Machine-learning estimates, not calculations

* wurtzite GaN, Ti on Ga's site next to interstitial Cl: ML-predicted HSE06 (remark: shallow levels aren't counted) 0/-1 charge-state transition energy above the VBM 3.17 eV
* bixbyite In2O3 (space group Ia-3), interstitial Na next to interstitial Ni: estimated HSE06 (remark: shallow levels aren't counted) (+3/+2) level measured from the valence band maximum 1.76 eV
* alpha-quartz SiO2 (space group P3221), Ag occupying one Si site next to one F atom in an interstitial position: surrogate HSE06 (remark: shallow levels aren't counted) +1/0 ionization level above the VBM 0.72 eV
* zinc-blende GaAs, zirconium replacing a gallium atom beside iodine in place of one arsenic atom: ML-HSE06 (remark: shallow levels aren't counted) 0/-1 thermodynamic level (from VBM) 1.31 eV
* monoclinic ZrO2, first-neighbour pair formed by an extra O atom between lattice sites and the Se_O substitutional defect: estimated HSE06 (remark: shallow levels aren't counted) +2/0 charge-state transition energy above the VBM 1.98 eV
* polar orthorhombic HfO2, first-neighbour pair formed by one N atom in place of a host O atom and Be substituting for Hf: ML-predicted HSE06 (remark: shallow levels aren't counted) transition level above valence band (0/-1) 2.68 eV
* 2H-AlN, Al-site Sc neighboring vanadium at an interstitial site: estimated hybrid DFT (HSE06) (remark: shallow levels aren't counted) (3+/2+) level relative to the valence band maximum 1.42 eV
* orthorhombic Si2N2O, Lu substituting for Si and the V_N defect side by side: ML-estimated HSE06 (remark: shallow levels aren't counted) (-1/-2) level measured from the valence band maximum 4.84 eV
* β-Si3N4, P at a Si site next to a Cr interstitial: ML-estimated HSE06 (remark: shallow levels aren't counted) transition level for +1/0 relative to the VBM 2.78 eV
* Si, complex formed by a C substitutional and vanadium in an interstitial position: ML-HSE06 hybrid DFT (remark: shallow levels aren't counted) transition level ε(+/0) measured from the VBM 0.79 eV
* diamond, Sc_C substitutional defect next to As at a site normally held by C: ML-HSE06 (remark: shallow levels aren't counted) transition level for +2/+1 relative to the VBM 0.87 eV
* zinc-blende ZnTe, Fe on Zn's site next to N on Te's site: ML-predicted HSE06 (remark: shallow levels aren't counted) 0/-1 charge-state transition energy above the VBM 0.48 eV
* monoclinic Ga2O3, nearest-neighbor pair of the gallium vacancy and a Li_Ga substitution: estimated HSE06 (remark: shallow levels aren't counted) energy of the +2/+1 transition above the valence band top 0.76 eV
* anatase TiO2, first-neighbour pair formed by a single Ta atom replacing Ti and In at a site normally held by Ti: surrogate HSE06 (remark: shallow levels aren't counted) +2/+1 ionization level above the VBM 0.6 eV
* hexagonal La2O3, Ag on La's site next to F on O's site: ML-estimated HSE06 (remark: shallow levels aren't counted) 0/-1 thermodynamic level (from VBM) 1.08 eV